Surrogate-model predictions

| Compound | Symmetry | System | Functional | Remark | Result |
|---|---|---|---|---|---|
| 4H-SiC | P63mc | Bi on Si's site next to Sc on Si's site | surrogate HSE06 | - | binding energy (positive if they attract) (Bi_Si(+1) + Sc_Si(0) → Bi_Si–Sc_Si(+1)) 0.1 eV |
| hexagonal GaN | - | O_i–Li_Ga complex | ML-predicted HSE06 | - | binding energy (positive if they attract) (Li_Ga(+1) + O_i(+1) → Li_Ga–O_i(+2)) 2.13 eV |
| tetragonal rutile SnO2 | - | Fe_Sn–Be_Sn complex | ML-HSE06 | shallow levels aren't counted | transition level above valence band (+2/+1) 0.29 eV |
| α-Al2O3 | R-3c | C on O's site next to interstitial F | ML-HSE06 | - | binding energy (positive if they attract) (C_O(-1) + F_i(-1) → C_O–F_i(-2)) -0.17 eV |
| wurtzite AlN | P63mc, no. 186 | vacancy-mediated O diffusion on the N sublattice, neutral charge state | estimated r2SCAN | - | migration barrier 4.89 eV |
| zinc-blende Si0.5Ge0.5 | - | Sn_Ge–N_Ge complex, modeled as an ordered alloy | estimated HSE06 | shallow levels aren't counted | transition level below conduction band (0/-1) 0.37 eV |
| TaC | Fm-3m | Ba migration by the vacancy mechanism, rock-salt, on Ta's site, paired with a vacancy of Ta | estimated r2SCAN | - | migration barrier 4.86 eV |
| monoclinic HfO2 | - | Ti_Hf–Se_O complex | ML-estimated HSE06 | - | binding energy (positive if they attract) (Se_O(0) + Ti_Hf(-2) → Se_O–Ti_Hf(-2)) 0.74 eV |
| YOF | R-3m | Sb migration by the interstitial mechanism, rhombohedral, charge +1 | ML-predicted r2SCAN | - | migration barrier 1.52 eV |
| tungstenite (WS2) | P63/mmc, no. 194 | N_S–Ag_W complex | surrogate HSE06 | - | binding energy (positive if they attract) (Ag_W(-1) + N_S(-1) → Ag_W–N_S(-2)) -0.15 eV |
| tetragonal ZrSiO4 | I41/amd, no. 141 | Na_i–Li_Zr complex | estimated HSE06 | shallow levels aren't counted | transition level above valence band (0/-2) 1.27 eV |
| beta-Ga2O3 | - | F_i–Al_Ga complex | ML-predicted HSE06 | shallow levels aren't counted | transition level above valence band (+1/0) 0.58 eV |
| h-BN | P63/mmc | C on N's site next to La on B's site | ML-HSE06 | shallow levels aren't counted | transition level above valence band (+1/0) 2.11 eV |
| diamond cubic Si | Fd-3m | interstitial Cr next to interstitial Mn | ML-HSE06 | shallow levels aren't counted | transition level below conduction band (+2/+1) 0.77 eV |
| cubic Sc2O3 | Ia-3 | C on O's site next to Fe on Sc's site | estimated HSE06 | shallow levels aren't counted | transition level above valence band (-1/-2) 3.9 eV |
| beta-Si3N4 | P63/m, no. 176 | V_N–Hf_Si complex | ML-HSE06 | - | binding energy (positive if they attract) (Hf_Si(-1) + v_N(-1) → Hf_Si–v_N(-2)) 2.43 eV |
| zinc-blende AlAs | F-43m | Cl on As's site next to Na on Al's site | surrogate HSE06 | - | binding energy (positive if they attract) (Fermi level at mid-gap) 2.4 eV |
| rutile GeO2 | P42/mnm, no. 136 | vacancy-mediated In diffusion on the Ge sublattice, 5- charge state | estimated r2SCAN | - | migration barrier 2.59 eV |
| diamond-cubic Ge | - | Ti_Ge–Sn_Ge complex | surrogate HSE06 | - | binding energy (positive if they attract) (between neutral defects) 0.03 eV |
| zinc-blende GaAs | F-43m, no. 216 | N_i–H_i complex | ML-estimated HSE06 | - | binding energy (positive if they attract) (between neutral defects) 2.58 eV |
| rock-salt MgO | Fm-3m, no. 225 | diffusion of interstitial N, 3- charge state | ML-predicted r2SCAN | - | migration barrier 2.05 eV |
| wurtzite ZnO | - | K_i–V_Zn complex | ML-estimated HSE06 | shallow levels aren't counted | transition level above valence band (+1/0) 0.17 eV |
| zinc-blende ZnTe | - | Sr_Zn–Mg_Zn complex | ML-estimated HSE06 | - | binding energy (positive if they attract) (Mg_Zn(0) + Sr_Zn(0) → Mg_Zn–Sr_Zn(0)) 0.04 eV |
| bixbyite In2O3 | Ia-3, no. 206 | O_i–P_In complex | ML-HSE06 | - | binding energy (positive if they attract) (Fermi level at mid-gap) 0.93 eV |
| zircon-type HfSiO4 | - | vanadium interstitial complexed with Sr on the Hf site | ML-estimated HSE06 | shallow levels aren't counted | transition level above valence band (-1/-2) 5.8 eV |
| alpha-quartz SiO2 | P3221 | B on Si's site next to Ca on Si's site | ML-estimated HSE06 | shallow levels aren't counted | transition level above valence band (+2/+1) 0.13 eV |
| monoclinic ZrO2 | P21/c, no. 14 | N_i–Ge_Zr complex | surrogate HSE06 | - | binding energy (positive if they attract) (Fermi level at the conduction band's bottom) -0.43 eV |
| 2H-MoS2 | P63/mmc | Be on Mo's site next to Cu on Mo's site | ML-HSE06 | shallow levels aren't counted | transition level above valence band (-2/-3) 1.11 eV |
| HfZrO4 | Pc | Fe on Zr's site next to Na on Zr's site, an ordered alloy | surrogate HSE06 | - | binding energy (positive if they attract) (Fe_Zr(-2) + Na_Zr(-3) → Fe_Zr–Na_Zr(-5)) -0.74 eV |
| monoclinic ZnGaInO4 | P2/m, no. 10 | O_i–Ti_In complex, modeled as an ordered alloy | estimated HSE06 | - | binding energy (positive if they attract) (Ti_In(+1) + O_i(0) → Ti_In–O_i(+1)) 0.32 eV |
| cubic InP | F-43m, no. 216 | V_In–Cl_P complex | ML-predicted HSE06 | - | binding energy (positive if they attract) (Cl_P(+2) + v_In(-3) → Cl_P–v_In(-1)) 2.8 eV |
| zinc-blende CdTe | F-43m, no. 216 | diffusion of interstitial Ti, 1+ charge state | estimated r2SCAN | - | migration barrier 1.03 eV |